Surrogate-model predictions

- 3C-silicon carbide, diffusion of carbon-site tin via carbon vacancies, doubly negative: ML-predicted r2SCAN migration barrier 5.33 eV